Estimates from a network trained on simulations for real and hypothetical materials.

When Ra7CaMn3Ti5O24 (Cm) is calculated with ML-r²SCAN+U, the mh* is 2.58 m_e.
When the Fe4CoAl5 (102) surface (No. 123) is calculated with ML-DFT (r2SCAN), the electron work function is 4.53 eV.
When ordered Hf0.125Ti1.875N (No. 44) is calculated with ML-DFT (r2SCAN), the modulus of elasticity in shear is 110 GPa.
We ran ML-DFT (r2SCAN) on glassy 46ZnO-37HfO2-17SnO2 (mol%) (remark: a learned potential made the glass) and found that its ε(0) is 16.3.
When glassy In31Sb27Si42 is calculated with ML-hybrid DFT (HSE06) (remark: a learned potential made the glass), the estimated bandgap without tail states is 1.60 eV.
When a neutral Y vacancy defect in Y3Sc3NiGa2 (No. 189) (Y-rich chemical potentials) is calculated with ML-DFT (r2SCAN), the E_f is 2.58 eV.
When KRbGaH4 (P21/c) is calculated with ML-hybrid DFT (HSE06), the electronic dielectric constant is 2.85.
When Fm-3m GeTe(110) on Pm-3m SrTiO3(110) is calculated with ML-r²SCAN+rVV10 with HSE06 band edges, the valence-band edge of GeTe above that of SrTiO3 is 3.19 eV.